Estimated by a model fitted to DFT

Pm-3m VTc(111) on Immm Nb3B4(001) / ML-r2SCAN+rVV10 / W_sep 4.59 J m⁻²
wurtz-stannite Cu₂CdSiSe₄(010)/orthorhombic InS(010) / ML-r2SCAN+rVV10 / W_sep 0.34 J m⁻²
hexagonal Cd(0001)/orthorhombic Sr₂PdO₃(001) / ML-r2SCAN+rVV10 (remark: this method failed a lab check: work of separation) / W_sep 0.66 J m⁻²
scheelite CaWO₄(112)/monoclinic BiO₂(111) / ML-r2SCAN+rVV10 / W_sep 1.22 J m⁻²
Ca(001) coating on FeSi-type CoSi(110) / ML-r2SCAN+rVV10 (remark: this method has passed no lab check, and failed one on pairs that react) / W_sep 2.28 J m⁻²
Pb(111) coating on rock salt-type VN(001) / ML-r2SCAN+rVV10 (remark: this method has passed no lab check, and failed one on pairs that react) / W_sep 0.89 J m⁻²
hexagonal Y₅Ge₃(101̄0)/orthorhombic VB(111) / ML-r2SCAN+rVV10 / W_sep 3.11 J m⁻²
pyrochlore Bi₂Ru₂O₇(110)/tetragonal HfO₂(100) / ML-r2SCAN+rVV10 (remark: this method failed a lab check: work of separation) / W_sep 2.85 J m⁻²
hexagonal TaSi₂(0001)/cubic ScAl₃(110) / ML-r2SCAN+rVV10 / W_sep 3.1 J m⁻²
C40 TaGe₂(101̄1)/rhombohedral PdCoO₂(011̄2) / ML-r2SCAN+rVV10 / W_sep 2.28 J m⁻²
cubic Pd₃Sn(110)/spinel Mg₂GeO₄(110) / ML-r2SCAN+rVV10 (remark: this method failed a lab check: work of separation) / W_sep 1.88 J m⁻²
tetragonal InGaP₂(100) [zincblende (110)]/cubic Ba₂MgWO₆(100) / ML-r2SCAN+rVV10 / W_sep 0.77 J m⁻²
cubic Ta₃Al₂C(110)/cubic Ca₃SnO(110) / ML-r2SCAN+rVV10 (remark: this method failed a lab check: work of separation) / W_sep 1.94 J m⁻²
tetragonal BiOCl(001)/antiperovskite K₃OI(100) / ML-r2SCAN+rVV10 / W_sep 0.51 J m⁻²
cubic V₃Sb(111)/hexagonal CaAgP(0001) / ML-r2SCAN+rVV10 (remark: this method failed a lab check: work of separation) / W_sep 1.78 J m⁻²
Na(110) on LaPO4(001) (monazite structure) / ML-r2SCAN+rVV10 (remark: this method failed a lab check: a work of adhesion's change between two substrates) / W_sep 0.65 J m⁻²
tetragonal Co₂B(101)/tetragonal CuInS₂(101) / ML-r2SCAN+rVV10 (remark: this method failed a lab check: work of separation) / W_sep 1.73 J m⁻²
palmierite-type Sr₃V₂O₈(0001)/GaSe(0001) (P6₃/mmc) / ML-r2SCAN+rVV10 / W_sep 0.29 J m⁻²
D03 LaMg₃(100)/orthorhombic K₂S₃(010) / ML-r2SCAN+rVV10 (remark: this method failed a lab check: work of separation) / W_sep 2.78 J m⁻²
trigonal Sb₂Te(0001)/hexagonal LaCu₂(101̄1) / ML-r2SCAN+rVV10 / W_sep 1.76 J m⁻²
tetragonal CoSn₂(101)/orthorhombic SrH₂(011) / ML-r2SCAN+rVV10 (remark: this method failed a lab check: work of separation) / W_sep 1.07 J m⁻²
monoclinic ZrTe₃(001)/bcc Nb(100) / ML-r2SCAN+rVV10 / W_sep 2.6 J m⁻²
hexagonal BaAg₅(101̄0)/fcc Au(100) / ML-r2SCAN+rVV10 / W_sep 2.23 J m⁻²
Au(111) coating on zircon-type YPO₄(100) / ML-r2SCAN+rVV10 (remark: this method failed a lab check: a work of adhesion's change between two substrates) / W_sep 0.62 J m⁻²
Pnma Ni2Si(001) on P-31m CdAs2O6(10-10) / ML-r2SCAN+rVV10 (remark: this method failed a lab check: work of separation) / W_sep 3.08 J m⁻²
I-42m V3S(101) on P6/mmm TaB2(0001) / ML-r2SCAN+rVV10 / W_sep 4.24 J m⁻²
α-W(100)/orthorhombic VB(010) / ML-r2SCAN+rVV10 / W_sep 6.08 J m⁻²
cubic GaAs(110)/orthorhombic antiperovskite Ca₃AsN(100) / ML-r2SCAN+rVV10 / W_sep 0.64 J m⁻²
cubic CsF(100)/tetragonal GeO₂(101) / ML-r2SCAN+rVV10 / W_sep 0.36 J m⁻²
L12 VIr₃(111)/hexagonal YGa₂(0001) / ML-r2SCAN+rVV10 / W_sep 3.75 J m⁻²
cubic TiIr₃(111)/rhombohedral LaAlO₃(0001) / ML-r2SCAN+rVV10 (remark: this method failed a lab check: work of separation) / W_sep 1.46 J m⁻²
rhombohedral BaTiF₆(011̄2)/rock-salt TmN(100) / ML-r2SCAN+rVV10 / W_sep 0.72 J m⁻²